Machine-learning estimates, not calculations

| formula | theory | remark | work of separation [J m-2] |
|---|---|---|---|
| Al(001) coating on monoclinic tungsten trioxide-type WO3(001) | estimated r²SCAN+rVV10 | this method failed a lab check: a work of adhesion's change between two substrates | 1.49 |
| hcp Os(0001)/rhombohedral RbTmS2(10-11) interface | estimated r²SCAN+rVV10 | this method failed a lab check: work of separation | 1.24 |
| Fm-3m Rb2Se(111) on Cmcm CsCuO(110) | estimated r²SCAN+rVV10 | - | 0.38 |
| tetragonal Nb3Si2(110)/NaCl-type NaH(100) interface | estimated r²SCAN+rVV10 | this method failed a lab check: work of separation | 1.02 |